alpha-Tb₂S₃, interstitial hydrogen by ML-HSE (remark: further charges may be stable; 4f levels left out) -> trap level E_t − E_v (+/0) 1.28 eV